Machine-learning estimates, not calculations

Q: What does ML-estimated HSE06 give for the nearest-neighbour configuration of substitutional Cd on the Ga site and Mo on the Ga sublattice in β-Ga2O3?
A: The reaction energy gain for Cd_Ga(-1) + Mo_Ga(0) → Cd_Ga–Mo_Ga(-1) is 0.06 eV.

Task: estimate the ML-estimated r2SCAN result for vacancy-mediated C diffusion in HfO2 (P21/c) (monoclinic, on Hf's site, paired with a vacancy of Hf, charge -4).
Answer: migration barrier 3.76 eV

Task: estimate the ML-predicted HSE06 result for diffusing Ga interstitials with charge +1 in ZrSiO4 (I41/amd) (zircon-type).
Answer: kinetic barrier to long-range diffusion 0.23 eV

Task: estimate the estimated HSE06 result for Mn on Zr's site next to Re on Zr's site in HfZrO4 (Pc) (an ordered alloy) (remark: shallow levels aren't counted).
Answer: transition level for +1/0 relative to the VBM 2.89 eV

Q: What does estimated HSE06 give for a complex of substitutional In on the O sublattice and a missing O atom in bixbyite In2O3?
A: The neutral binding energy is 2.07 eV.

Q: What does ML-estimated HSE06 give for a nearest-neighbor pair of a Cu interstitial and Sb at an Al site in alpha-Al2O3 (R-3c)?
A: The energy lowering upon pairing, Sb_Al(+2) + Cu_i(+1) → Sb_Al–Cu_i(+3) is -0.6 eV.

Q: What does estimated HSE06 give for a C interstitial beside Zr substituting for B in bulk hexagonal BN?
A: The pair binding energy (Zr_B(0) + C_i(-1) → Zr_B–C_i(-1)) is 3.73 eV.

Q: What does ML-HSE06 give for the complex formed by iron incorporated on the silicon sublattice and a vanadium interstitial in α-quartz silicon dioxide?
A: The binding energy (positive if they attract) (Fe_Si(-1) + vanadium_i(+1) → Fe_Si–vanadium_i(0)) is 1.74 eV.

Task: estimate the surrogate HSE06 result for the P_C-Cl_i complex in diamond (remark: shallow levels aren't counted).
Answer: ε(0/-1) above the valence band maximum 4.86 eV

Q: What does estimated r2SCAN give for Ge migration by the interstitial mechanism in InP (F-43m) (zinc-blende, charge -2)?
A: The migration barrier is 1.05 eV.

Q: What does ML-HSE06 give for Ge on Ga's site next to interstitial H in zinc-blende GaAs (F-43m)?
A: The fixed-charge binding energy (q = 0) is 0.75 eV.

Task: estimate the estimated HSE06 result for a nearest-neighbor pair of P at a C site and F in place of one Si atom in 4H-SiC (remark: shallow levels aren't counted).
Answer: thermodynamic +2/+1 level above the valence band 1.28 eV

Q: What does ML-HSE06 give for Br interstitial in the -1 charge state in SnO2 (rutile)?
A: The diffusion barrier is 0.33 eV.

Task: estimate the ML-predicted HSE06 result for P on N's site next to Sc on Si's site in β-Si3N4 (remark: shallow levels aren't counted).
Answer: transition level for +3/+1 relative to the VBM 0.92 eV

Task: estimate the ML-predicted HSE06 result for Sb on the Ge site paired with a Ni_i interstitial in zinc-blende SiGe (an ordered alloy).
Answer: binding energy in the neutral charge state 0.01 eV

Task: estimate the estimated HSE06 result for the Br_N-H_i complex in wurtzite AlN (P63mc) (remark: shallow levels aren't counted).
Answer: ε(+3/+1) − E_V 1.92 eV

Task: estimate the surrogate HSE06 result for a complex of N at an interstitial site and one Sb atom in place of a host Ga atom at nearest-neighbour separation in wurtzite GaN (P63mc).
Answer: binding energy in the neutral charge state 2.08 eV

Task: estimate the ML-HSE06 result for the nearest-neighbour pair of the Cu_Cd substitutional defect and the Ta-on-Cd substitution in zinc-blende CdTe (F-43m).
Answer: association energy for Cu_Cd(0) + Ta_Cd(+1) → Cu_Cd–Ta_Cd(+1) 0.08 eV

Q: What does estimated HSE06 give for the complex formed by vanadium at an interstitial site and a silicon vacancy in Si2N2O (disilicon dinitride oxide) (Cmc21, #36) (remark: shallow levels aren't counted)?
A: The (2+/1+) thermodynamic transition level above the valence band edge is 1.33 eV.

Task: estimate the ML-predicted HSE06 result for Sb on interstitial sites in charge state +3 in zinc-blende ZnTe.
Answer: migration barrier 1.19 eV

Task: estimate the ML-HSE06 result for Co at an interstitial site paired with the Se_Si substitutional defect at nearest-neighbour distance in silicon.
Answer: equilibrium binding energy at the conduction band's bottom 0.63 eV

Q: What does ML-predicted HSE06 give for interstitially diffusing Li, q = +1 in WS2 (bulk 2H)?
A: The migration barrier is 0.58 eV.

Q: What does ML-predicted r2SCAN give for As_Ti + V_Ti complex in TiN (Fm-3m) (rock-salt)?
A: The rate-limiting migration barrier is 3.39 eV.

Q: What does ML-predicted HSE06 give for a single Fe interstitial adjacent to Nb at a site normally held by Ti in rutile TiO2 (P42/mnm)?
A: The binding energy of the complex formed via Nb_Ti(0) + Fe_i(0) → Nb_Ti–Fe_i(0) is 0.11 eV.

Task: estimate the surrogate HSE06 result for As-site S with an adjacent As vacancy in charge state -1 in zinc-blende AlAs.
Answer: migration barrier 2.65 eV

Q: What does ML-predicted HSE06 give for the F_O substitutional defect directly beside one As atom in place of a host O atom in rock-salt MgO?
A: The binding energy, neutral complex from neutral partners is 4.18 eV.

Task: estimate the ML-estimated HSE06 result for one C atom in place of a host O atom and a single Zr vacancy side by side in monoclinic ZrO2 (P21/c) (remark: shallow levels aren't counted).
Answer: thermodynamic charge transition level (-1/-2) from the valence band 4 eV

Q: What does estimated r2SCAN give for Zr on interstitial sites, q = +4 in Cu2O (cuprite)?
A: The long-range migration barrier is 1 eV.

Task: estimate the ML-estimated HSE06 result for As substituting for Zn as a nearest neighbour of I on the O sublattice in wurtzite ZnO (remark: shallow levels aren't counted).
Answer: ε(+2/+1) referenced to the valence band edge 2.37 eV

Q: What does ML-estimated HSE06 give for a complex of Sn substituting for In and Y in place of one In atom in In0.5Ga0.5As, with In and Ga in alternate (001) planes (the real alloy is mostly random)?
A: The binding energy (positive if they attract) (between neutral defects) is -0.02 eV.

Task: estimate the ML-estimated HSE06 result for a complex of La-site P and the vanadium interstitial in rhombohedral LaAlO3 (R-3c).
Answer: Eb for P_La^{0} + vanadium_i^{+1} → (P_La-vanadium_i)^{+1} (energy cost of separating the pair) 2.33 eV

Q: What does ML-estimated HSE06 give for K replacing a Hf atom next to S at an O site in hafnon, HfSiO4 (remark: shallow levels aren't counted)?
A: The transition level above valence band (+1/-1) is 2.17 eV.